Predictions of a model fitted to DFT for materials that may not exist (not calculations).

Compound & Symmetry & System & Theory & Remark & Result \\
\hline
PbHf$_x$Sn$_{1-x}$O$_3$ (x = 0.5)/SrHfO$_3$ heterostructure grown on Sr$_{0.5}$Pb$_{0.5}$HfO$_3$(001) & - & - & an ML model of a dielectric-dependent hybrid + SOC & this method failed a lab check & valence band offset ΔE$_v$ (positive if lower in SrHfO$_3$) 1.06 eV \\
Sr$_3$GaIrO$_7$ & Cm, no. 8 & V$_{\mathrm{O}}^{0}$, under oxygen-rich conditions & ML-DFT (r2SCAN) & - & formation enthalpy 2.50 eV \\